formula	symmetry	system	functional	remark	result
SrTiO3/BiAl0.25Sc0.75O3 interface (substrate: YInO3(001))	-	-	an ML model of a dielectric-dependent hybrid + spin-orbit coupling	this method failed a lab check	hole barrier from the first layer into the second -0.49 eV
hexagonal FeSi<sub>2</sub>	P6<sub>2</sub>22, no. 180	Si vacancy diffusion, path: the easiest	ML-r²SCAN on a learned potential's paths	-	migration barrier 0.56 eV
triclinic Nd<sub>2</sub>P<sub>4</sub>O<sub>12</sub>	P-1, no. 2	-	ML-HSE	-	electronic permittivity 2.81
GaN(10-10)–Pt<sub>2</sub>Si interface	-	-	ML-r²SCAN with HSE06 band edges	this method failed a lab check	electron barrier 0.77 eV
In0.125Al0.875P/GaP0.875Sb0.125 on GaP(001)	-	-	ML-HSE06 + spin-orbit coupling	this method failed a lab check	electron barrier from the first layer into the second 0.45 eV
hexagonal GaBeTa	P6<sub>3</sub>/mmc, no. 194	(10-10) surface plane	ML-r²SCAN	-	work function 4.79 eV
tetragonal Ga<sub>2</sub>SrAs<sub>2</sub>	I4/mmm, no. 139	-	ML-r²SCAN	-	bulk modulus 51.2 GPa
tetragonal Zn<sub>2</sub>BaN<sub>2</sub>	I4/mcm, no. 140	-	ML-r²SCAN	-	static dielectric constant 26.8